Machine-learning estimates, not calculations

ML-r²SCAN+rVV10 run on film of cubic NdB6(111) on cubic TiNiSn(110) (remark: this method failed a lab check: work of separation) finished: work of separation = 2.27 J/m²
ML-r²SCAN+rVV10 run on film of cubic Nb3Sn(100) on rhombohedral Ti5Al2C3(0001) finished: work of separation = 3.92 J/m²